At the ML-DFT-r2SCAN level, Ta2FeNi6 [C2/m, No. 12] shows a plasma frequency of 2.68 eV.

At the ML-r2SCAN, from the Fermi surface level, Ru7Pt3 [C2/m, No. 12] shows a mean plasma frequency of 6.05 eV.

According to ML-DFT-r2SCAN, the (110) surface of Rb4Ra4Sc4MoW3O24 [F-43m] has a surface energy of 1.07 J/m2.

At the ML-DFT-r2SCAN level, CdCrSnSe4 [Cm] shows a shear modulus of 18.5 GPa.

At the ML-r2SCAN+rVV10 with HSE06 band edges level, Yb_Mg in MgZnSe2 [P-4m2, No. 115] (under the most favorable growth conditions for the defect) (remark: further charges may be stable) shows a formation energy with Fermi level in mid gap of 0.85 eV.

At the ML-HSE06 + SOC level, the Zn0.875Mg0.125S0.4375Se0.3125Te0.25–GaAs heterointerface (substrate: GaAs(001)) (remark: this method failed a lab check) shows an electron barrier from the first layer into the second of -0.20 eV.

According to ML-r2SCAN with HSE06 band edges, interstitial O in BaPdTeO6 [P312] (remark: further charges may be stable) has a transition level above valence band (+1/0) of 1.06 eV.

At the ML-r2SCAN+rVV10 with HSE06 band edges level, Pb(100)/single-layer MoSi2N4 (remark: this method failed a lab check) shows an electron barrier of 0.20 eV.

At the ML model of a learned potential level, non-crystalline Al0.52Ga0.42Ti0.06O1.53 shows a density of 3.61 g/cm³.

According to ML-r2SCAN+rVV10, amorphous B58Sb24W18 oxide (remark: a learned potential made the glass) has a formation energy of -2.18 eV/atom.

According to ML-r2SCAN with HSE06's shift, amorphous Sn8S38Te47Se7 (remark: a learned potential made the glass; this method failed a lab check) has an estimated Tauc gap of 0.69 eV.

According to ML-r2SCAN+U+rVV10, W2Re2O13 [Cmc21, No. 36] has a shear modulus of 29.9 GPa.

At the ML-r2SCAN+rVV10 with HSE06 band edges level, PdTe2/single-layer ZrNCl (remark: this method failed a lab check) shows an electron barrier of 0.28 eV.

According to ML-DFT-r2SCAN, Ti2In5 on GaN(0001) has an interface energy of 0.69 J/m².

According to an ML model of a learned potential, non-crystalline As20Ga14Se66 has a density of 4.38 g/cm³.

According to ML-r2SCAN, from the Fermi surface, LiAg2Pb [Fm-3m, No. 225] has a mean plasma frequency of 6.70 eV.

At the ML-DFT-r2SCAN level, RuPd5As3 [Cmcm, No. 63] shows a resistivity at 300 K of 64 μΩ cm.

According to ML-DFT-r2SCAN, the (114) surface of YTa5CoB5 [Pmmm, No. 47] has a work function of 4.05 eV.

According to ML-RPBE, the (0001) surface of Ir3In2S2 [R-3m] has an adsorption energy of H by RPBE of -0.37 eV.

According to ML-HSE06 + SOC, the In0.3125Al0.6875As0.125P0.875–Al0.625Ga0.375As heterointerface (substrate: Ge(110)) (remark: this method failed a lab check) has a hole barrier from the first layer into the second of -0.42 eV.

At the ML-DFT-r2SCAN level, Li7SbSe6 [R3, No. 146] shows a static dielectric constant of 10.4.

According to ML-r2SCAN+rVV10 with HSE06 band edges, the Hf3Ge(110) [P42/n]/ZnSnAs2(110) [I-42d] contact (remark: this method failed a lab check) has an electron barrier of 0.18 eV.

At the ML-DFT-r2SCAN level, the CaPb3/c-BN(001) metal-semiconductor junction shows an interface energy of 3.87 J/m².

According to ML-DFT-HSE06, MgZn3TeS3 [P42/nmc] has an estimated band gap of 2.62 eV.